Within ML-DFT (r2SCAN), LiGaSe2 [Pna21] is found to have an elastic constant C12 of 31 GPa. CaMn3FeCoO10 [P63/mmc] was studied in ML-r2SCAN+U, where its estimated volume deformation potential of the minimum direct band gap equals 0.06 eV. Mg6As3P [Ia-3] was studied in ML-HSE06+D3, where its atomic volume equals 22.5 A^3/atom. Within ML-r2SCAN+U shifted to the HSE06 gap, ScNbF7 [P42nm] is found to have a RI at 589 nm (along c) of 1.57. K2BeF4 [Pnma] was studied in ML-hybrid DFT (HSE06), where its electronic zero-frequency reflectivity R(0) equals 0.0261. Within ML-r2SCAN+U, V3(O2)F13 [P-1] is found to have an energy separation to the next valence band of the same spin of 0.023 eV. TlCrP2O7 [P21/c] was studied in ML-r2SCAN+U shifted to the HSE06 gap, where its optical birefringence (λ → ∞) equals 0.0179. Within ML-DFT (PBEsol), Hf2TaCrFe4 [P63/mmc] is found to have a density ρ of 12.5 g cm⁻³. Na2NiPt2O6 [C2/m] was studied in ML-r2SCAN shifted to the HSE06 gap, where its Abbe no. equals 18.6. LaMnB2 [P-31m] was studied in ML-DFT (r2SCAN), where its elastic constant C33 equals 179 GPa. Within ML-r2SCAN shifted to the HSE06 gap, BaB4O7 [Pmn21] is found to have an optical birefringence (λ → ∞) of 0.0073. Within ML-DFT (r2SCAN), CaCuIn [Pnma] is found to have a phonon free energy F_ph(298 K) of -43 meV per atom. Within ML-r2SCAN+rVV10, KTl2NaI4 [Pca21] is found to have an electron density-of-states effective mass of 0.89 m0. Within ML-r2SCAN+rVV10, Li2PbPuCl8 [P-1] is found to have an electron density-of-states effective mass of 11.9 m0. BaCaAuP [F-43m] was studied in ML-r2SCAN+rVV10, where its estimated volumetric deformation potential of the energy gap equals 0.98 eV. InY2MoO6 [R3] was studied in ML-r2SCAN+U shifted to the HSE06 gap, where its RI at 589 nm (along c) equals 2.09. Within ML-DFT (r2SCAN), Ca10Sn3Ge3Pt18Rh14 [Cmmm] is found to have a crystal binding energy relative to isolated atoms of 5.29 eV/atom. AlP2S6 [Fdd2] was studied in ML-r2SCAN+rVV10 shifted to the HSE06 gap, where its theoretical maximum power conversion efficiency of a 0.5 μm thick solar cell from direct absorption equals 2.4 %. Sc2WO6 [P42/mnm] was studied in ML-DFT (r2SCAN), where its IR intensity summed over all modes equals 14895 km/mol. MgCr2Se4 (100) [Fd-3m] (from the bulk band edges) was studied in ML-DFT (r2SCAN), where its CBM depth below vacuum equals 4.92 eV. RbCo(SO4)2 [P-1] was studied in ML-hybrid DFT (HSE06), where its real part of the refractive index equals 1.72. Y2H4Se [R-3m] was studied in ML-r2SCAN + spin-orbit coupling, where its valence-band spin-splitting coefficient α equals 0.0000 eV Å. Mg4Cr5GaO17 [P21] was studied in ML-r2SCAN+U, where its phonon free energy F_ph(100 K) equals 75.4 meV per atom. Ba2RhGe3 [Pmm2] was studied in ML-DFT (r2SCAN), where its bulk modulus B equals 54 GPa. K2MoO4 [R-3] was studied in ML-r2SCAN + spin-orbit coupling, where its SOC-induced valence-band spin splitting equals 0.00 meV. Within ML-DFT (r2SCAN), Ca6HfO8 [Fm-3m] is found to have an electronic band gap at the r2SCAN level without SOC of 4.86 eV. ZrTa3 [Pmmn] was studied in ML-DFT (r2SCAN), where its product of resistivity and mean free path equals 8.2 ×10⁻¹⁶ Ω m². YRuCu2B [P4/mmm] was studied in ML-DFT (r2SCAN), where its VLT (10 nm film) equals 22.1 %. Within ML-r2SCAN+rVV10 with HSE06 band edges, the point defect N(Se) in MgAlAsSe [R3m] (remark: further charges may be stable) is found to have a (0/-1) level's depth below the conduction band minimum of 2.51 eV. Y3In26Rh8 [R-3] was studied in ML-DFT (r2SCAN), where its optical reflectivity R at 550 nm equals 61.1 %. Within ML-r2SCAN+rVV10, CaCeBr6 [C2/c] is found to have a density of states effective mass of holes of 5.8 m0. Ti5WPt4 [P4/mmm] was studied in ML-DFT (r2SCAN), where its ε_2^inter(2 eV) equals 20.9.